Estimates, from a fitted model

# ML-estimated band gap energy [electron volts]; ML-estimated heat conductivity [W m⁻¹ K⁻¹]; ML-estimated highest phonon frequency [cm-1]
AsCrSe4: 0.74 2.11 323
Cs2WO0.98Cl5.02: 1.24 0.57 762
KN7Ta4: 1.63 6.9 881
S3ScSm: 1.98 1.54 359
Cl4Sn (C2/c, no. 15): 4.61 1.18 397
Rb0.92Li0.08AlAs2O7: 5.26 2.46 1050
O5Rb3RhTi: 1.94 1.48 756
FeI4NaO12: 2.53 1.50 826
NaAlGe3Te8: 0.99 0.58 337
Cd3O10V2W: 2.50 1.32 941
InRbTe2: 1.88 0.94 179
Lu0.6368Y0.1592Sc0.199Eu0.005PO4: 7.21 5.5 1121
AlB3N4: 6.07 41.5 1150
MgRb4Si2Te6: 2.14 0.54 429
NaLaSiSe3.9O0.1 (P21/c, no. 14): 2.86 0.90 474
Co4I3Sb2: 1.30 3.55 278
Co0.9Rh0.1Sb3: 0.24 8.1 272
BaS5SnZr: 1.86 1.00 392
ErAlO3 (Pnma): 7.83 6.7 730
KSbTe2: 0.50 0.80 161
CsScSe2: 2.38 1.39 265
Mg2K3O4: 4.27 2.45 593
CsNaO: 2.85 1.18 341
AgSe2Y: 1.86 1.00 198
YPMo2O8: 1.72 3.88 1064
K2Sn0.6Ir0.4Cl6: 2.15 0.72 348
AlCsLa3S7: 3.26 0.84 468
CdSiAg2Se4: 2.01 0.430 425
Cs2RbHoCl6: 6.83 0.70 277
CdInRbS3: 2.83 1.37 343
BiS0.85IO0.15: 1.44 0.64 395
Ba2O6SeZn (C2/m, no. 12): 3.57 2.18 752